formula	functional	remark	formation energy [eV/atom]
amorphous Ge38As9Si12Te41	ML-r2SCAN+D3	a learned potential made the glass	0.08